orthorhombic MgGeN2 (010) on a cubic Cs2PtCl6 (111) substrate; ML-r²SCAN+rVV10 with HSE06 band edges; barrier height for holes going from the film to the substrate 1.33 eV
F$\bar{4}$3m GaP (110)/Cmc2$_1$ Sr$_2$Nb$_2$O$_7$ (010) junction; ML-r²SCAN+rVV10 with HSE06 band edges; barrier height for holes going from the film to the substrate 3.45 eV
R$\bar{3}$m ScAlCO (01$\bar{1}$2)/I4$_1$/a AgTcO$_4$ (112) junction; ML-r²SCAN+rVV10 with HSE06 band edges; barrier height for holes going from the film to the substrate 2.34 eV
P$\bar{3}$m1 SrMg$_2$N$_2$ (0001)/R$\bar{3}$c Ga$_2$O$_3$ (10$\bar{1}$1) junction; ML-r²SCAN+rVV10 with HSE06 band edges; barrier height for holes going from the film to the substrate 2.92 eV
Pnma Cd$_2$GeAs$_4$ (001)/Pnma BaI$_2$ (101) junction, fit 2; ML-r²SCAN+rVV10 with HSE06 band edges; barrier height for holes going from the film to the substrate 1.77 eV
Pa$\bar{3}$ PtP$_2$ (100)/Fdd2 Au$_2$O$_3$ (010) junction; ML-r²SCAN+rVV10 with HSE06 band edges; barrier height for holes going from the film to the substrate 0.70 eV
Cmc2$_1$ Bi$_2$SiO$_5$ (100)/4H SiC (11$\bar{2}$0) junction; ML-r²SCAN+rVV10 with HSE06 band edges; barrier height for holes going from the film to the substrate -1.49 eV
Fm-3m K2O(111) on Pm-3m BaSnO3(100); ML-r²SCAN+rVV10 with HSE06 band edges; barrier height for holes going from the film to the substrate 1.37 eV
P2$_1$/c LaTaO$_4$ (100)/I$\bar{4}$2d ZnSnSb$_2$ (100) junction, fit 3; ML-r²SCAN+rVV10 with HSE06 band edges; barrier height for holes going from the film to the substrate -3.75 eV
Fm-3m PrN(100) on I4/mmm Sr2TiO4(001); ML-r²SCAN+rVV10 with HSE06 band edges (remark: 4f levels left out); barrier height for holes going from the film to the substrate 2.35 eV
P6$_3$/mmc BN (0001)/I$\bar{4}$2d CuInSe$_2$ (101) junction; ML-r²SCAN+rVV10 with HSE06 band edges; barrier height for holes going from the film to the substrate -1.17 eV
F-43m GaAs(110) on I-42d AgInTe2(001); ML-r²SCAN+rVV10 with HSE06 band edges; barrier height for holes going from the film to the substrate -0.08 eV
P$\bar{4}$m2 InGaAs$_2$ (100) [zincblende (110)]/R$\bar{3}$m Bi$_2$Se$_3$ (0001) junction; ML-r²SCAN+rVV10 with HSE06 band edges; barrier height for holes going from the film to the substrate 0.91 eV
R$\bar{3}$m NaTmS$_2$ (0001)/P$\bar{1}$ Nb$_2$Se$_9$ (001) junction; ML-r²SCAN+rVV10 with HSE06 band edges (remark: 4f levels left out); barrier height for holes going from the film to the substrate 0.43 eV
F-43m LiZnP(110) on Fm-3m CaS(100); ML-r²SCAN+rVV10 with HSE06 band edges; barrier height for holes going from the film to the substrate 1.75 eV
F$\bar{4}$3m CdTe (110)/I$\bar{4}$2m Zr$_3$GeO$_8$ (103) junction; ML-r²SCAN+rVV10 with HSE06 band edges; barrier height for holes going from the film to the substrate 2.72 eV
Pnma GeSe (001)/F$\bar{4}$3m CdS (110) junction; ML-r²SCAN+rVV10 with HSE06 band edges; barrier height for holes going from the film to the substrate 1.46 eV
Imma SiB$_3$ (010)/P6$_3$/mmc SrCuAs (10$\bar{1}$0) junction; ML-r²SCAN+rVV10 with HSE06 band edges; barrier height for holes going from the film to the substrate -1.41 eV
F$\bar{4}$3m ZnSe (110)/Pnnm RuAs$_2$ (010) junction; ML-r²SCAN+rVV10 with HSE06 band edges; barrier height for holes going from the film to the substrate -0.36 eV
Pnma YF$_3$ (010)/I$\bar{4}$2d CuAlTe$_2$ (110) junction; ML-r²SCAN+rVV10 with HSE06 band edges; barrier height for holes going from the film to the substrate -6.26 eV
P2$_1$/m HfSe$_3$ (001)/Fm$\bar{3}$m Na$_2$O (110) junction; ML-r²SCAN+rVV10 with HSE06 band edges; barrier height for holes going from the film to the substrate 0.23 eV
P4/nmm BaHCl(001) on C2/m Gd3BiO3(100); ML-r²SCAN+rVV10 with HSE06 band edges (remark: 4f levels left out); barrier height for holes going from the film to the substrate -4.36 eV
P4$_2$/mnm NiF$_2$ (100)/Fm$\bar{3}$m ZrO$_2$ (111) junction; ML-r²SCAN+rVV10 with HSE06 band edges; barrier height for holes going from the film to the substrate -0.44 eV
C2/c Ba$_2$ZnO$_3$ (001)/Pa$\bar{3}$ RuTe$_2$ (100) junction; ML-r²SCAN+rVV10 with HSE06 band edges; barrier height for holes going from the film to the substrate -0.95 eV
P6$_3$/mmc MoTe$_2$ (0001)/P$\bar{4}$m2 AlInP$_2$ (112) [zincblende (110)] junction; ML-r²SCAN+rVV10 with HSE06 band edges; barrier height for holes going from the film to the substrate 0.60 eV
Fm$\bar{3}$m LiCl (100)/P4/nmm LaCuOS (001) junction; ML-r²SCAN+rVV10 with HSE06 band edges; barrier height for holes going from the film to the substrate -3.50 eV
C2/m BaBiO$_3$ (111)/P$\bar{3}$m1 CaMg$_2$Sb$_2$ (10$\bar{1}$1) junction; ML-r²SCAN+rVV10 with HSE06 band edges; barrier height for holes going from the film to the substrate -0.86 eV
R-3c Ga2O3(01-12) on I-4 Cu2ZnSnSe4(100); ML-r²SCAN+rVV10 with HSE06 band edges; barrier height for holes going from the film to the substrate -3.07 eV
Cmc21 HfGeTe4(010) on Pbam PbZrO3(011); ML-r²SCAN+rVV10 with HSE06 band edges; barrier height for holes going from the film to the substrate 2.01 eV
P6$_3$mc CdBr$_2$ (0001)/R$\bar{3}$m Bi$_2$GeTe$_4$ (0001) junction; ML-r²SCAN+rVV10 with HSE06 band edges; barrier height for holes going from the film to the substrate -2.76 eV
P21/c Mg3P2O8(011) on Fm-3m CaF2(111); ML-r²SCAN+rVV10 with HSE06 band edges; barrier height for holes going from the film to the substrate 1.60 eV
R$\bar{3}$m KTbS$_2$ (0001)/P6$_3$/mmc GaS (0001) junction; ML-r²SCAN+rVV10 with HSE06 band edges (remark: 4f levels left out); barrier height for holes going from the film to the substrate 1.91 eV